Approximate values: calculated results with some random noise added.

Evaluating the lowest energy found at a separation of 3.85 Å relative to the nearest-neighbor pair (charge state -1) for In on Si's site next to Sn on Si's site in diamond cubic Si (Fd-3m) with approximate DFT-r2SCAN gives about -0.21 eV.
We consider the vacancy-F pair (V_Hf–F_O) in zircon-type hafnium(IV) silicate (remark: the host may rearrange around F_O–v_Hf(+2); a lower state of F_O–v_Hf(+2) may be missing; the host may rearrange around F_O–v_Hf(+1)), for which the approximate DFT-r2SCAN (1+/2+) level relative to the valence band maximum is -0.27 eV.
The value we adopt for the approximate HSE06 + SOC conduction band offset ΔE_c (positive if lower in In0.9375Al0.0625As) of In0.9375Al0.0625As/In0.9375Al0.0625As0.625P0.375 on a (001) InAs0.5625P0.4375 substrate is about 0.33 eV.
Question: For In incorporated on Al or Ga sites at the Al0.5Ga0.5As/GaAs(001) heterojunction interface (impurity sheet density 1.56×10¹⁴ cm⁻²), what is the dopant energy in bulk Al0.5Ga0.5As relative to bulk GaAs in approximate DFT-HSE06? Answer: about -0.1 eV.
For reference, the approximate DFT-r2SCAN segregation energy per defect for a Σ19(331) grain boundary in Rh, second form, with O for its tight atom is about -0.96 eV.
Approximate r2SCAN+rVV10 with HSE06 band edges puts the valence band offset ΔE_v (positive if lower in Ag5SbS4) for rhombohedral Bi2Se3(0001) deposited on orthorhombic Ag5SbS4(110) at 0.21 eV.
With approximate HSE06 + SOC, the conduction band offset ΔE_c (positive if lower in In0.1875Al0.8125N) for In0.1875Al0.8125N/Al0.125Ga0.875N on a (0001) GaN substrate is about -0.22 eV.
We consider the Si-N pair (Si_In–N_O) in bixbyite diindium trioxide (remark: the host may rearrange around N_O–Si_In(+2)), for which the approximate DFT-HSE06 metastable (1+/2+) level's depth below the conduction band minimum is about 0.73 eV.
Method: approximate DFT-r2SCAN; property: ΔE_seg (bulk Si → interface); structure: interstitial F at the Si0.75Ge0.25/Si(110) interface (impurity sheet density 1.19×10¹⁴ cm⁻²) (remark: the alloy is an ordered stand-in); value: about -0.02 eV.
For hydrogen in iridium at 550 K, we find the approximate DFT-r2SCAN E_seg,min to be about -1.22 eV.
Within approximate PBE0, the (2−/1−) level relative to the valence band maximum for Zr on Al's site next to interstitial H in alpha-Al2O3 (R-3c) comes to about 8.4 eV.
The approximate r2SCAN+rVV10 with HSE06 band edges result for the E_c − E_F at the interface of cubic Au(110) on orthorhombic LaScO3(001) (remark: this method failed a lab check: a barrier's change between two metals on one substrate) is 3.41 eV.
